Estimates from a network trained on simulations for possibly hypothetical materials (not calculations)

Na2PdO2 [No. 71] was studied in ML-r²SCAN, where its effective mass (holes) equals 2.74 m0.